Rough figures, taken from calculations and perturbed at random

With approximate DFT-HSE06, we obtain for a complex of a substitutional Pt atom and an interstitial Na atom (Pt_Si–Na_i) in diamond cubic Si [Fd-3m] a binding energy (positive if they attract) (Pt_Si(-1) + Na_i(+1) + e⁻ → Pt_Si–Na_i(-1)) of 1.05 eV.
Calculations on a complex of a Ga dopant on a Zr site and a Ti dopant on a Zr site (Ga_Zr–Ti_Zr) in monoclinic ZrO2 [P21/c] with approximate DFT-HSE06 yield a transition level above valence band (-1/-2) of 3.76 eV.
Calculations on a complex of a La dopant on a Hf site and a N dopant on an O site (La_Hf–N_O) in m-HfO2 with approximate DFT-HSE06 (remark: La_Hf–N_O(+5) may not be converged; the host may rearrange around La_Hf(+2); the host may rearrange around N_O(+6); N_O(+6) may not be converged) yield a binding energy (positive if they attract) (Fermi level at the host's own trapped hole's level) of 0.59 eV.
Calculations on a complex of a C dopant on an O site and a Si dopant on an Al site (C_O–Si_Al) in alpha-Al2O3 [R-3c] with approximate DFT-HSE06 (remark: the host may rearrange around C_O–Si_Al(+7); C_O–Si_Al(+7) may not be converged; C_O–Si_Al(+5) has rearranged away from the named sites; C_O–Si_Al(+5) may not be converged; the host may rearrange around C_O–Si_Al(+5)) yield a transition level above valence band (+7/+5) of 0.12 eV.
Calculations on a complex of a C dopant on a N site and a P dopant on a Si site (C_N–P_Si) in beta-Si3N4 with approximate DFT-HSE06 yield a transition level above valence band (+2/+1) of 0.77 eV.
Calculations on a complex of a B dopant on a Si site and a B dopant on a Si site (B_Si–B_Si) in 4H-SiC with approximate DFT-HSE06 yield a transition level above valence band (-1/-2) of 0.75 eV.
Calculations on a complex of a substitutional Al atom and a native C interstitial (Al_C–C_i) in C [Fd-3m] with approximate DFT-HSE06 yield a transition level above valence band (0/-1) of 2.79 eV.
Calculations on Fe on Ga's site next to Zn on Ga's site in β-Ga2O3 [C2/m] with approximate DFT-HSE06 yield a binding energy (positive if they attract) (between neutral defects) of 0.37 eV.
With approximate DFT-HSE06, we obtain for S on N's site next to a vacancy of Ga in wurtzite GaN [P63mc] (remark: S_N–v_Ga can rearrange into a lower defect) a transition level above valence band (0/-1) of 1.53 eV.
Calculations on diffusion of interstitial Au in wurtzite AlN (charge state +1) with approximate DFT-r2SCAN yield a migration barrier (within the (0 0 1) plane) of 0.59 eV.
Calculations on a complex of a Ta dopant on a Hf site and an interstitial H atom (Ta_Hf–H_i) in HfZrO4 [Pc] (ordered mixed crystal) with approximate DFT-HSE06 (remark: some electrons of Ta_Hf–H_i(-6) may be the host's own; Ta_Hf–H_i(-6) may not be converged; the host may rearrange around Ta_Hf–H_i(-6); some electrons of Ta_Hf(-4) may be the host's own) yield a binding energy (positive if they attract) (Fermi level at the conduction band's bottom) of 0 eV.
With approximate DFT-HSE06, we obtain for a complex of a P dopant on a Ge site and a Sb dopant on a Si site (P_Ge–Sb_Si) in zinc-blende SiGe [F-43m] (ordered mixed crystal) a binding energy (positive if they attract) (P_Ge(+1) + Sb_Si(+1) + 2 e⁻ → P_Ge–Sb_Si(0)) of 0.55 eV.
Calculations on diffusion of interstitial Co in bulk 2H-MoS2 (charge state 0, unpaired electrons: 1) with approximate DFT-r2SCAN yield a migration barrier (within the (0 0 1) plane) of 1.13 eV.
Calculations on a complex of a Cd dopant on an In site and a P-on-In antisite defect (Cd_In–P_In) in zinc-blende InP [F-43m] with approximate DFT-HSE06 yield a binding energy (positive if they attract) (between neutral defects) of 1.36 eV.
Calculations on Cl on S's site next to a vacancy of S in 2H-WS2 [P63/mmc] with approximate DFT-HSE06 yield a transition level above valence band (+1/0) of 0.65 eV.
Calculations on Zn migration by the interstitial mechanism in MgO [Fm-3m] (rock-salt, charge 0) with approximate DFT-r2SCAN yield a migration barrier (in all three dimensions) of 1.01 eV.
Calculations on diffusion of interstitial Cr in α-quartz GeO2 (charge state +2, unpaired electrons: 4) with approximate DFT-HSE06 yield a migration barrier (along [0 0 1]) of 0.58 eV.
With approximate DFT-r2SCAN, we obtain for diffusion of interstitial F in fluorite-type CoSi2 (remark: The final single points moved r2SCAN's barrier by -0.30 eV, so it depends on the k-points, or on which electronic state a run finds) a migration barrier (in all three dimensions) of 1.52 eV.
With approximate DFT-HSE06, we obtain for a complex of a Ca dopant on a La site and an interstitial H atom (Ca_La–H_i) in rhombohedral LaAlO3 a binding energy (positive if they attract) (between neutral defects) of 4.94 eV.
With approximate DFT-HSE06, we obtain for C on O's site next to interstitial F in alpha-quartz SiO2 [P3221] (remark: C_O–F_i(-3) can rearrange into a lower defect; C_O–F_i(-3) may not be converged; C_O–F_i can rearrange into a lower defect; F_i can rearrange into a lower defect) a binding energy (positive if they attract) (C_O(-2) + F_i(-1) → C_O–F_i(-3)) of -1.14 eV.
With approximate DFT-HSE06, we obtain for In migration by the interstitial mechanism in ZnSe [F-43m] (zinc-blende, charge +1) a migration barrier (in all three dimensions) of 0.02 eV.
Calculations on Li migration by the interstitial mechanism in Si2N2O [Cmc21] (orthorhombic, charge +1) with approximate DFT-r2SCAN yield a migration barrier (along [0 0 1]) of 0.38 eV.